Crystal	Space group	Method	Abbe no.
C4H12ClN	Immm, no. 71	ML-r²SCAN+rVV10 shifted to the HSE06 gap	59
Gd7Mg9ScSn6O33	I212121	ML-r²SCAN shifted to the HSE06 gap	43
C10H13I2N	Fdd2, no. 43	ML-r²SCAN+rVV10 shifted to the HSE06 gap	11
BaBi2F8	C2/m	ML-r²SCAN shifted to the HSE06 gap	43
sodium calcium chloride (Na4CaCl6)	Cmcm, no. 63	ML-r²SCAN shifted to the HSE06 gap + spin-orbit coupling	46
potassium titanium fluoride (K5Ti2F13)	Cm, no. 8	ML-r²SCAN shifted to the HSE06 gap	57
B6H8K2O4	P-1, no. 2	ML-r²SCAN+rVV10 shifted to the HSE06 gap	52
PbSc2(AsO4)2(OH)2	C2/m, no. 12	ML-r²SCAN+U shifted to the HSE06 gap	38